Estimates for ideal, clean interfaces

1. P4/mbm Nb3Si2(111) on Cmc21 Mg2PN3(100): ML-r2SCAN+rVV10 (remark: this method failed a lab check: work of separation) interface separation energy 1.79 J/m2
2. film of TaTe4 (100) on Ta4N5 (100): ML-r2SCAN+rVV10 interface separation energy 1.35 J/m2
3. film of BaGeF6 (11-20) on CaBr2 (100): ML-r2SCAN+rVV10 interface separation energy 0.37 J/m2
4. film of TiC (100) on Mg (10-10): ML-r2SCAN+rVV10 interface separation energy 1.87 J/m2